# Approximate values from a learned model for possibly hypothetical materials (not calculations)

Ba3Ca2Ti6FeO18 (C2), (20-1) surface; ML-r2SCAN meta-GGA; valence band maximum below the vacuum level: 3.12 eV
(011) orthorhombic Pb3Hf2S7 surface (Pnma); ML-r2SCAN+rVV10; valence band maximum below the vacuum level: 5.43 eV
Cs2HgSnSe4 (P2/c), (12-3) surface; ML-r2SCAN+rVV10; valence band maximum below the vacuum level: 4.75 eV
Mn4Nb2O9 (P-3c1), (01-12) surface; ML-r2SCAN meta-GGA; valence band maximum below the vacuum level: 4.73 eV
(0001) rhombohedral HgIn4As4Se surface (R3m); ML-r2SCAN+rVV10; valence band maximum below the vacuum level: 5.47 eV
(210) olivine-type CaCoGeO4 surface; ML-r2SCAN+U; valence band maximum below the vacuum level: 5.39 eV
(100) orthorhombic Na2SiGeSeS4 surface (Cmc21); ML-r2SCAN meta-GGA; valence band maximum below the vacuum level: 5.98 eV
(100) orthorhombic AlTa3N6 surface (Pnma); ML-r2SCAN+rVV10; valence band maximum below the vacuum level: 5.98 eV